# Estimates from a network trained on simulations for possibly hypothetical materials

Formula & Method & Remark & Elastic modulus (E) [GPa] \\
\hline
melt-quenched amorphous indium germanium tungsten oxide (Ge/(In+Ge+W) = 0.25, W/(In+Ge+W) = 0.23) & ML-r2SCAN+rVV10 & a learned potential made the glass & 77 \\
a-Fe–Y–P (86 at.% Fe, 6 at.% Y and 8 at.% P) & ML-r²SCAN & a learned potential made the glass; the modulus is about 15% above a fully relaxed glass's & 127 \\
melt-quenched amorphous Cr–B–P (6 at.% Cr, 64 at.% B and 30 at.% P) & ML-r²SCAN & a learned potential made the glass; the modulus is about 15% above a fully relaxed glass's & 164 \\
melt-quenched amorphous Sn–Se–S (23 at.% Sn, 51 at.% Se and 26 at.% S) & ML-r2SCAN+rVV10 & a learned potential made the glass & 17.5 \\
a-Mg–Co–B (53 at.% Mg, 26 at.% Co and 21 at.% B) & ML-r²SCAN & a learned potential made the glass; the modulus is about 15% above a fully relaxed glass's & 72 \\
melt-quenched amorphous magnesium silicon boron aluminum oxide (Si/(Mg+Si+B+Al) = 0.27, B/(Mg+Si+B+Al) = 0.19, Al/(Mg+Si+B+Al) = 0.09) & ML-r2SCAN+rVV10 & a learned potential made the glass & 92 \\
a-Co–Nb–W (86 at.% Co, 8 at.% Nb and 6 at.% W) & ML-r²SCAN & a learned potential made the glass; the modulus is about 15% above a fully relaxed glass's & 166 \\
amorphous Zr58Hf32La10 oxide & ML-r2SCAN+rVV10 & a learned potential made the glass & 134 \\